Estimated by a model fitted to DFT

We ran surrogate r2SCAN+rVV10 on Au(001) bonded to SrMoO4(001) (scheelite structure) (remark: this method failed a lab check: a work of adhesion's change between two substrates) and found that its work of separation (WoS) is 0.55 J m⁻².

We ran surrogate r2SCAN+rVV10 on Ni3Si(110) [Pm-3m] covered by Pt2Ge(10-10) [P-62m] and found that its work of interfacial separation is 3.88 J m⁻².

When RbTmS2(10-11) [R-3m] covered by MnIr(110) [P4/mmm] is calculated with surrogate r2SCAN+rVV10 (remark: this method failed a lab check: work of separation), the work of interfacial separation is 1.23 J m⁻².

We ran surrogate r2SCAN+rVV10 on V3Si(111) [Pm-3n] covered by LaSn3(111) [Pm-3m] and found that its work of interfacial separation is 2.93 J m⁻².

When YSi2(10-11) [P6/mmm] covered by Ta2AlC(0001) [P63/mmc] is calculated with surrogate r2SCAN+rVV10, the work of interfacial separation is 3.97 J m⁻².

When SrTiO3(100) [Pm-3m] covered by AlP(100) [F-43m] is calculated with surrogate r2SCAN+rVV10, the work of interfacial separation is 1.87 J m⁻².

We ran surrogate r2SCAN+rVV10 on Fm-3m Co2MnAl(110) on P63/mmc Nb2GaC(0001) and found that its work of interfacial separation is 4.76 J m⁻².

When Ba2Bi2O5(011) [P21/c] covered by VTc(110) [Pm-3m] is calculated with surrogate r2SCAN+rVV10 (remark: this method failed a lab check: work of separation), the work of interfacial separation is 1.83 J m⁻².

We ran surrogate r2SCAN+rVV10 on Pnma ZrGe(010) on Fm-3m HoTe(100) and found that its work of interfacial separation is 1.54 J m⁻².

When GaN(11-20) [P63mc] covered by TiO(001) [C2/m] is calculated with surrogate r2SCAN+rVV10 (remark: this method failed a lab check: work of separation), the work of interfacial separation is 2.37 J m⁻².

We ran surrogate r2SCAN+rVV10 on P-6m2 TaN(10-10) on P-6m2 LiPd(0001) and found that its work of interfacial separation is 2.71 J m⁻².

When La(111) bonded to WSi2(110) (molybdenum disilicide structure) is calculated with surrogate r2SCAN+rVV10 (remark: this method has passed no lab check, and failed one on pairs that react), the work of separation (WoS) is 2.85 J m⁻².

We ran surrogate r2SCAN+rVV10 on LuNiSb(110) [F-43m] covered by Ti2GaN(10-10) [P63/mmc] (remark: this method failed a lab check: work of separation) and found that its work of interfacial separation is 1.58 J m⁻².

We ran surrogate r2SCAN+rVV10 on CaF2(110) [Fm-3m] covered by CaGa4O7(110) [C2/c] and found that its work of interfacial separation is 1.33 J m⁻².

When SrBiO3(10-1) [P21/c] covered by LaOS(201) [Cmce] is calculated with surrogate r2SCAN+rVV10, the work of interfacial separation is 1.15 J m⁻².

When Fm-3m PtSn2(110) on Pmmn TaNi3(001) is calculated with surrogate r2SCAN+rVV10, the work of interfacial separation is 2.74 J m⁻².

We ran surrogate r2SCAN+rVV10 on Ca3SiO(110) [Pnma] covered by NiSb(0001) [P63/mmc] (remark: this method failed a lab check: work of separation) and found that its work of interfacial separation is 2.12 J m⁻².

When Pt(100) [Fm-3m] covered by TiRu(111) [Pm-3m] is calculated with surrogate r2SCAN+rVV10, the work of interfacial separation is 5.66 J m⁻².

When Fm-3m HfC(100) on Pm-3m HfRu(100) is calculated with surrogate r2SCAN+rVV10, the work of interfacial separation is 5.21 J m⁻².

When Pd(111) [Fm-3m] covered by V3Sb(100) [Pm-3n] is calculated with surrogate r2SCAN+rVV10, the work of interfacial separation is 4.22 J m⁻².

When Fe(110) bonded to SrO-terminated SrTiO3(001) (cubic perovskite structure) is calculated with surrogate r2SCAN+rVV10 (remark: this method failed a lab check: a work of adhesion's change between two substrates), the work of separation (WoS) is 1 J m⁻².

We ran surrogate r2SCAN+rVV10 on I4/mmm La2BiO2(103) on Fm-3m Ir(100) and found that its work of interfacial separation is 2.52 J m⁻².

When CaSnO3(10-14) [R-3] covered by YB6(110) [Pm-3m] is calculated with surrogate r2SCAN+rVV10 (remark: this method failed a lab check: work of separation), the work of interfacial separation is 2.64 J m⁻².

We ran surrogate r2SCAN+rVV10 on MgSb2O6(001) [P42/mnm] covered by FeNi(001) [P4/mmm] (remark: this method failed a lab check: work of separation) and found that its work of interfacial separation is 3.95 J m⁻².